| Crystal | Space group | System | Theory | Remark | Result |
|---|---|---|---|---|---|
| Ca4As3 | Pbam, no. 55 | - | ML-r2SCAN+rVV10 | - | ΔHf -1.39 eV atom⁻¹ |
| CaSnSe2 | R-3m | (20-25) surface | ML-r2SCAN+rVV10 | - | surface energy γ 0.44 J/m² |
| a-Al28.2Ta8.4O63.4 | - | - | ML-r2SCAN with HSE06's shift | a learned potential made the glass; this method failed a lab check | estimated optical band gap Eg from the Tauc plot 5.05 eV |
| MnPd3Ga2 | P2/m, no. 10 | - | ML-DFT-r2SCAN | - | ΔHf -0.59 eV atom⁻¹ |
| a-Si–Hf–Ca–O–N (22 at.% Si, 11.2 at.% Hf, 4.1 at.% Ca, 47.7 at.% O and 15.1 at.% N) | - | - | ML-r2SCAN+rVV10 | a learned potential made the glass | modulus of elasticity in tension 110 GPa |
| BaMg2O3 | Immm, no. 71 | - | ML-DFT-r2SCAN | - | high-frequency dielectric constant 3.50 |
| zircon-type CaCrO4 (101) on top of cubic InP (100) | - | - | ML-r2SCAN+rVV10 | this method failed a lab check | separation work 0.71 J/m² |
| TmPtGe2 | Immm, no. 71 | - | ML-DFT-r2SCAN | - | plasma energy ħω_p 3.44 eV |
| Fddd TiSi2(001) on P63/mmc CuS(0001) | - | - | ML-r2SCAN+rVV10 | this method failed a lab check | separation work 2.41 J/m² |
| GaSb0.5As0.5–Ga0.4375Al0.5625As heterointerface on a (110) Ge substrate | - | - | ML-HSE06+SOC | this method failed a lab check | valence-band offset (first layer minus the second layer) 1.02 eV |
| YScO2S | P4mm, no. 99 | - | ML-r2SCAN+U | - | high-frequency dielectric constant 4.46 |
| CsNbH2Cl8 | P-1, no. 2 | - | ML-DFT-HSE06 | - | estimated bandgap energy 3.45 eV |
| CuZn(110) on LaOBr(001) (matlockite structure) | - | - | ML-r2SCAN+rVV10 with HSE06 band edges | - | n-type Schottky barrier 1.93 eV |
| ThY5S6 (110) | C2/m, no. 12 | - | ML-DFT-r2SCAN | - | surface energy γ 1.09 J/m² |
| Th5Ca | R-3, no. 148 | - | ML-DFT-r2SCAN | - | estimated bandgap energy 0.00 eV |
| RbY7Te20 | Cm, no. 8 | - | ML-DFT-HSE06 | - | estimated bandgap energy 0.03 eV |
| Ba(H2AsO2)2 | Ccce, no. 68 | - | ML-DFT-HSE06 | - | high-frequency dielectric constant 2.92 |
| β-Ga1.5Al0.5O3–β-AlGa0.5In0.5O3 heterointerface on a (−201) β-Al0.5Ga1.5O3 substrate | - | - | an ML model of a dielectric-dependent hybrid+SOC | this method failed a lab check | conduction-band offset (second layer minus the first layer) -0.12 eV |
| RbNaPaBr6 | R-3c | - | ML-r2SCAN+rVV10 | - | ΔHf -1.81 eV atom⁻¹ |
| SrCa2GaN3 | P21/c, no. 14 | - | ML-DFT-r2SCAN | - | ΔHf -0.90 eV atom⁻¹ |
| a-Si–Ca–Y–O–N (31.1 at.% Si, 5.4 at.% Ca, 2.3 at.% Y, 40.9 at.% O and 20.2 at.% N) | - | - | ML-r2SCAN with HSE06's shift | a learned potential made the glass; this method failed a lab check | estimated optical band gap Eg from the Tauc plot 5.25 eV |
| diamond (111) contacted by Pb | - | - | ML-DFT-r2SCAN | - | γ_int 3.87 J/m² |
| BiAlWO6 | Pa-3, no. 205 | - | ML-DFT-r2SCAN | - | high-frequency dielectric constant 5.13 |
| Sr3ScLaP4 | Pnna | (101) surface | ML-r2SCAN+rVV10 | - | IP 3.26 eV |
| Rb3SnO (001) | Cm, no. 8 | - | ML-r2SCAN+rVV10 | - | IP 1.91 eV |
| CoAg(SeO4)2 | C2/m, no. 12 | - | ML-DFT-HSE06 | - | ΔHf -0.65 eV atom⁻¹ |
| a-Si–Al–Ga–O (22.4 at.% Si, 6.7 at.% Al, 6.4 at.% Ga and 64.5 at.% O) | - | - | ML-r2SCAN with HSE06's shift | a learned potential made the glass; this method failed a lab check | estimated optical band gap Eg from the Tauc plot 5.42 eV |
| Sc12Pt6Mg | R-3, no. 148 | - | ML-DFT-r2SCAN | - | bulk elastic modulus 92 GPa |
| Nb5Zn2GaP6S2 | F-43m, no. 216 | - | ML-DFT-HSE06 | - | estimated bandgap energy 0.00 eV |
| YPt5Al2 (101) | I4/mmm, no. 139 | - | ML-DFT-r2SCAN | - | electron work function 4.60 eV |
| olivine-type Mg2GeS4 | - | substitutional phosphorus impurity at the germanium site (P_Ge) | ML-DFT-HSE06 | further charges may be stable | transition level ε(+/0) measured from the VBM 2.53 eV |
| InGaS2 | P21/m | In vacancy, in the growth that favours it most | ML-r2SCAN with HSE06 band edges | further charges may be stable | formation energy with the Fermi level at midgap 1.23 eV |